ML estimates for real and hypothetical materials

Crystal  Symmetry  System  Theory  Remark  IP [eV]
tetragonal Si₅As₆O₂₅(1 1 2) surface  P4₂/mmc  from the bulk band edges  ML-r2SCAN  -  8.91
monoclinic Ba₃Cs₂P₄(1 0 1̄) surface  P2₁/c  from the bulk band edges  ML-HSE06  -  2.35
rhombohedral BiScS₃(0001) surface  R3m  from the bulk band edges  ML-HSE06  -  6.60
CuLiSe4  P21/m  (100) surface, from the bulk band edges  ML-HSE06  -  5.21
orthorhombic SiTe₂(0 0 1) surface  Pmm2  from the bulk band edges  ML-r2SCAN  -  4.79
triclinic BaMn₂(AsSe₄)₂(0 0 1) surface  P1̄  from the bulk band edges  ML-HSE06  -  5.65
triclinic Be₃Ge₂As₄P₂(0 1 1̄) surface  P1  from the bulk band edges  ML-r2SCAN  -  5.19
C10H12ClNO2  P-1  (001) surface, from the bulk band edges  ML-HSE06  -  5.94
Ca4La2Si2O11  C2  (100) surface, from the bulk band edges  ML-r2SCAN  -  5.42
orthorhombic Li₂ZnN₂H₂(1 2 1) surface  Pbcn  from the bulk band edges  ML-r2SCAN  -  4.19
triclinic Mg₂AlCd₂AgTe₆(1 0 4) surface  P1̄  from the bulk band edges  ML-HSE06  -  5.83
orthorhombic Ru₂SiO₇(1 5 0) surface  C222₁  from the bulk band edges  ML-r2SCAN  -  7.20
triclinic Lu₂Te₅O₁₃(0 0 1) surface  P1̄  from the bulk band edges  ML-r2SCAN  -  5.43
monoclinic Ga₄B₈C₃O₂₄(0 1 0) surface  Cm  from the bulk band edges  ML-r2SCAN  -  8.02
orthorhombic HfO₂(0 0 1) surface  Pbca  from the bulk band edges  ML-r2SCAN  -  8.29
rhombohedral FeAuCl₆(404̄1) surface  R3̄  from the bulk band edges  ML-HSE06  -  8.38
monoclinic Mg(BF₄)F(1 0 0) surface  C2/c  from the bulk band edges  ML-HSE06  -  11.00
orthorhombic Sr₃As₂H₂O₅(1 0 3) surface  Immm  from the bulk band edges  ML-HSE06  -  4.49
orthorhombic Zn₂YGaTe₅(0 1 0) surface  Cmc2₁  from the bulk band edges  ML-r²SCAN+rVV10  -  5.39
hexagonal NaAgF₂(101̄0) surface  P6₃/mmc  from the bulk band edges  ML-HSE06  -  6.72
tetragonal CuSnF₆(0 0 1) surface  P4/nmm  from the bulk band edges  ML-r2SCAN  -  8.75
monoclinic AlNOF₄(0 1 0) surface  Pc  from the bulk band edges  ML-r²SCAN+rVV10  -  9.23
Gd2O3  C2/m  (010) surface, from the bulk band edges  ML-HSE06  -  5.31
tetragonal BaCd₂Sb₂(1 0 1) surface  I4₁/amd  from the bulk band edges  ML-r2SCAN  -  3.78
triclinic Li₄Cd₃Ag₂Sn₂GeS₁₂(1 0 0) surface  P1̄  from the bulk band edges  ML-HSE06  -  6.52
monoclinic Mg₆Ti₂O₉(2 0 1̄) surface  C2/m  from the bulk band edges  ML-HSE06  -  3.37
monoclinic Rb₃NpSe₄(0 1 0) surface  P2/c  from the bulk band edges  ML-HSE06  -  4.16
BeTaBO5  P21/c  (010) surface, from the bulk band edges  ML-r2SCAN  -  7.88
orthorhombic Sr₄CoNbO₈(1 1 0) surface  Cmmm  from the bulk band edges  ML-r²SCAN+U  -  4.03
zircon-type HfSiO₄(1 1 0) surface  -  from the bulk band edges  ML-r2SCAN  -  8.60
trigonal BaMn₂F₆(112̄0) surface  P3̄1m  from the bulk band edges  ML-HSE06  -  6.32
monoclinic SmSiP₃(0 1 0) surface  P2₁/c  from the bulk band edges  ML-HSE06  4f levels left out  4.93